{"formula": "Bi2MgS4", "sg": "No. 166", "case": "Mg-site Ni (Ni_{Mg})", "xc": "ML-HSE06 hybrid DFT", "remark": "further charges may be stable", "acceptor ionization energy (0/-) [eV]": 1.45}
{"formula": "Y3O4Br", "sg": "No. 63", "case": "O-site Cl (Cl_{O})", "xc": "ML-r²SCAN with HSE06 band edges", "remark": "further charges may be stable", "acceptor ionization energy (0/-) [eV]": 5.48}
{"formula": "Rb4ThMo4O16", "sg": "No. 15", "case": "Th-site Y (Y_{Th})", "xc": "ML-DD-RSH-CAM", "remark": "further charges may be stable", "acceptor ionization energy (0/-) [eV]": 2.70}
{"formula": "Sn2O(CCl2)", "sg": "No. 56", "case": "Sn-site Ga (Ga_{Sn})", "xc": "ML-r²SCAN with HSE06 band edges", "remark": "further charges may be stable", "acceptor ionization energy (0/-) [eV]": 1.14}
{"formula": "Ti2Pt2SnSi", "sg": "No. 6", "case": "Si-site Al (Al_{Si})", "xc": "ML-r²SCAN with HSE06 band edges", "remark": "further charges may be stable", "acceptor ionization energy (0/-) [eV]": 0.01}
{"formula": "InSb3S6", "sg": "No. 36", "case": "Sb-site N (N_{Sb})", "xc": "ML-r²SCAN+rVV10 with HSE06 band edges", "remark": "further charges may be stable", "acceptor ionization energy (0/-) [eV]": 1.11}
{"formula": "Ga2SiS", "sg": "I-42d", "case": "B on Si's site", "xc": "ML-HSE06 hybrid DFT", "remark": "further charges may be stable", "acceptor ionization energy (0/-) [eV]": 0.04}
{"formula": "SrCaSn", "sg": "No. 62", "case": "Sn-site Al (Al_{Sn})", "xc": "ML-r²SCAN with HSE06 band edges", "remark": "further charges may be stable", "acceptor ionization energy (0/-) [eV]": 0.32}
{"formula": "BaSr2O3", "sg": "No. 164", "case": "O-site N (N_{O})", "xc": "ML-HSE06 hybrid DFT", "remark": "further charges may be stable", "acceptor ionization energy (0/-) [eV]": 2.48}
{"formula": "Ta4Co5As5", "sg": "I-4", "case": "Ge on As's site", "xc": "ML-HSE06 hybrid DFT", "remark": "further charges may be stable", "acceptor ionization energy (0/-) [eV]": 1.00}
{"formula": "Li12Nb3Zn6Br6N11", "sg": "No. 85", "case": "N interstitial (N_{i})", "xc": "ML-HSE06 hybrid DFT", "remark": "further charges may be stable", "acceptor ionization energy (0/-) [eV]": 2.00}
{"formula": "Tm3B5O12", "sg": "No. 53", "case": "B-site Be (Be_{B})", "xc": "ML-HSE06 hybrid DFT", "remark": "further charges may be stable; 4f levels left out", "acceptor ionization energy (0/-) [eV]": 0.79}
{"formula": "Cu3NbSe2S2", "sg": "No. 35", "case": "Nb-site W (W_{Nb})", "xc": "ML-r²SCAN with HSE06 band edges", "remark": "further charges may be stable", "acceptor ionization energy (0/-) [eV]": 2.28}
{"formula": "Tl2Sn5As2O16", "sg": "No. 12", "case": "antisite Tl on the As sublattice (Tl_{As})", "xc": "ML-r²SCAN+rVV10 with HSE06 band edges", "remark": "further charges may be stable", "acceptor ionization energy (0/-) [eV]": 1.21}
{"formula": "KMgF3", "sg": "No. 221", "case": "Mg-site Ti (Ti_{Mg})", "xc": "ML-DD-RSH-CAM", "remark": "further charges may be stable", "acceptor ionization energy (0/-) [eV]": 9.34}
{"formula": "WSe2", "sg": "No. 194", "case": "Se-site P (P_{Se})", "xc": "ML-r²SCAN+rVV10 with HSE06 band edges", "remark": "further charges may be stable", "acceptor ionization energy (0/-) [eV]": 0.12}